Machine-learning estimates, not calculations

1. monoclinic hafnium oxide [P2_1/c], manganese–nitrogen complex (Mn_i–N_O): estimated hybrid DFT (HSE06) (remark: shallow levels aren't counted) (+6/+4) charge transition level above the VBM 0.55 eV